| compound | space group | method | energy distance to the next-lowest conduction band with the same spin orientation [eV] |
|---|---|---|---|
| BaCaMn2F8 | P-1 | ML-r²SCAN+U | 1.29 |
| SrCoSbO5 | C2/c | ML-r²SCAN+U | 0.02 |
| K2SrMoRhO10 | I41/a | ML-DFT-r2SCAN | 0.03 |
| Ba3Sr2Mo5O20 | I41/amd | ML-DFT-r2SCAN | 0.01 |
| Zn9Mn3(PO4)8 | P-1 | ML-r²SCAN+U | 1.16 |
| K8Cr3Pb2W3O24 | Im-3m | ML-DFT-r2SCAN | 0.01 |
| Li2ZnNi3O8 | P213 | ML-DFT-r2SCAN | 0.01 |
| Ir4MnOSe6 | P63mc | ML-DFT-r2SCAN | 0.04 |
| CsLuVCl6 | P-1 | ML-r²SCAN+U+rVV10 | 0.03 |
| Rb2PuBi2PSeO6 | C2/c | ML-r²SCAN+rVV10 | 0.13 |
| Pb2Co3O2(NO3)2(SeO3)2 | Cmc21 | ML-r²SCAN+rVV10 | 0.01 |
| In2NpBr6 | P42/mnm | ML-r²SCAN+rVV10 | 0.00 |
| C12H24N2O6S2V | P1 | ML-DFT-r2SCAN | 0.24 |
| CdMnIn2Cl6 | R-3 | ML-r²SCAN+U+rVV10 | 0.49 |
| Re2O3(LaO4)2 | Pnma | ML-DFT-r2SCAN | 0.00 |
| Ta5(RuO4)4 | P-1 | ML-r²SCAN+U | 0.15 |